Approximate values from a learned model for known or invented materials (not first-principles results):

ML-r²SCAN predicts that Sc2AgZn2 (space group P4/mbm) has a direction-averaged coefficient of linear thermal expansion (CLTE) at 300 K of 14 ×10⁻⁶ K⁻¹. ML-r2SCAN+rVV10 gives amorphous silicon-carbon-hydrogen (8 at.% Si, 76 at.% C and 16 at.% H, 3.136 g/cc) (remark: a learned potential made the glass) a ΔEf of 0.5 eV atom⁻¹. ML-r²SCAN predicts that K2LiPt2O6 (space group C2/m) has a predicted E_gap of 0.0 eV. ML-r²SCAN predicts that Ca in Ir at 550 K has an intergranular segregation free energy of -1.5 eV. ML-r²SCAN gives Be3Zn2Cd5S10 (space group I-42d) an incompressibility of 73 GPa. ML-r2SCAN+rVV10 predicts that SnVO3F (space group P2_1/m) has a mh of 4 m0. ML-r2SCAN+U predicts that ZnFe7Si4O16 (space group Pmn2_1) (remark: without LO-TO splitting) has a maximum zone-center phonon frequency (no LO-TO splitting) of 1003 cm^-1. ML-r²SCAN gives YMg2In4P (space group P-6m2) a plasma energy of 4.6 eV. ML-r²SCAN predicts that SiNi2SnRuO8 (space group P-1) (remark: without LO-TO splitting) has a maximum zone-center phonon frequency (no LO-TO splitting) of 857 cm^-1. ML-r²SCAN gives ScPtGaAl (space group C2/m) a predicted E_gap of 0.0 eV. ML-r2SCAN+rVV10 with HSE06 band edges gives an InSb (110)/TaON (100) heterostructure an Ev(InSb) - Ev(TaON) of 2.6 eV. ML-r2SCAN+U and HSE06 predicts that Ba2Ag2O5 (space group Pna2_1) has an ε∞ of 4.5. ML-r²SCAN predicts that Zr31RuO64 (space group P-42m) has a me* of 8 m0. ML-r²SCAN predicts that BiO_x-inserted amorphous SiO2/HfO2 at a cation dose of 3.6×10¹⁴ cm⁻² (remark: a learned potential made the glass; this method failed a lab check; the HfO2 is largely crystalline) has a ΔVth of -0.72 V. ML-HSE06 on a learned potential's paths gives V_{Se} migration in Mg9Se8S (space group Ibam) (ion charge: -2, path: the easiest) an activation energy for migration of 1.5 eV. ML-r2SCAN with HSE06 band edges gives Br on S's site in Cu3NbSe2S2 (space group Cmm2) (remark: further charges may be stable) a transition level ε(+/0) measured from the VBM of 1.5 eV.